Crystal & Space group & Theory & Surface formation energy [J/m2] \\
\hline
Mg$_{2}$CrRh$_{5}$Ba$_{2}$ (211) surface & P4/mbm, No. 127 & ML-r2SCAN & 0.9 \\